Values estimated by a neural network (not first-principles results).

Crystal & Functional & Remark & Interlayer separation energy [J/m²] \\
\hline
BL YTe$_{3}$ & ML-r²SCAN+rVV10 & this method failed a lab check & 0.380 \\